1. interface between Pb(001) and diamond-structured C(111): ML-r²SCAN+rVV10 (remark: this method failed a lab check) work of separation 0.4 J m-2
2. tetragonal GdRh2B2C (I4/mmm): ML-DFT-PBEsol ρ(300 K) 17 μΩ-cm
3. non-crystalline Sn6Si15Se79: ML-DFT-HSE06 (remark: a learned potential made the glass) estimated bandgap without tail states 2.3 eV
4. LaFeGeH (P4/nmm): ML-DFT-r2SCAN plasma energy ħω_p (r2SCAN) 1.0 eV
5. monoclinic ordered RuSe0.5S1.5 (P21), phosphorus on the sulfur site: an ML model of the study of a defect (r²SCAN, against HSE06's band edges) (remark: further charges may be stable) defect formation energy at mid-gap under the most favorable growth conditions 1.0 eV
6. rhombohedral Sc3GaO6 (R-3): ML-DFT-r2SCAN r2SCAN high-frequency relative permittivity 4.1
7. monoclinic copper diphosphide (P21/c), migration of the copper vacancy, ion charge: 2, path: the easiest: ML-HSE06 on a learned potential's paths activation barrier for hopping 1.0 eV
8. amorphous BaCaO2 on monolayer WSe2: ML-r²SCAN with hybrid band edges (remark: a learned potential made the glass; this method failed a lab check) conduction band discontinuity (barrier for electrons) 2.4 eV
9. Y2O3 (Ia-3), V on Y's site: ML-PBE0 (remark: further charges may be stable) ε(0/-) − Ev 4.4 eV
10. interface between Tl(0001) and WSi2(110): ML-r²SCAN+rVV10 (remark: this method failed a lab check) work of separation 1.4 J m-2
11. cubic Ca12SiAg6Rh5 (Fd-3m): ML-DFT-r2SCAN estimated band-gap energy 0.0 eV
12. monoclinic Sr2MgNpO6 (P21/c), (010) facet: an ML model of the study of adsorption in HSE06+D4 (starting from r²SCAN's structures) E_ads of NH3 (HSE06+D4) -1.4 eV
13. Y3HfSn2Sb8 (I41/amd): ML-r²SCAN+rVV10 intraband plasma frequency 3.7 eV
14. rhombohedral Sn6MnO7 (R-3): ML-DFT-HSE06 (remark: without LO-TO splitting) highest optical phonon frequency at Γ 599 cm-1
15. rhombohedral K3Y3ThTe8 (R-3m): ML-r²SCAN+rVV10 bulk modulus B 27 GPa
16. ScAs/SiGe(110) interface: ML-r²SCAN with HSE06 band edges (remark: this method failed a lab check) Schottky barrier Φn 0.6 eV
17. PdCu3 on ZnTe(001): ML-r²SCAN with HSE06 band edges (remark: this method failed a lab check) Schottky barrier Φn 1.2 eV
18. hexagonal SrPdCu (P-6m2): ML-DFT-r2SCAN intraband plasma frequency 4.8 eV
19. orthorhombic HoInB4 (Pbam): ML-DFT-r2SCAN E_form -0.4 eV atom⁻¹
20. monoclinic K3Rb2AmGeS6 (P21): ML-r²SCAN+rVV10 (remark: without LO-TO splitting) highest optical phonon frequency at Γ 371 cm-1
21. orthorhombic strontium indium sulfide (Fddd), antisite indium on the strontium sublattice: ML-DD-RSH-CAM (remark: further charges may be stable) ε(0/-) − Ev 2.1 eV
22. AlTa deposited on amorphous HfO2: ML-DFT-r2SCAN (remark: a learned potential made the glass; this method failed a lab check) gate electrode EWF 3.6 eV
23. interface between Cu3Au(111) and corundum-structured In2O3(01−12): ML-r²SCAN+rVV10 (remark: this method failed a lab check) work of separation 1.6 J m-2
24. cubic tungsten (Im-3m), dilute solid solution of tantalum: ML-DFT-r2SCAN solution energy E_sol (elemental solute reference) -0.5 eV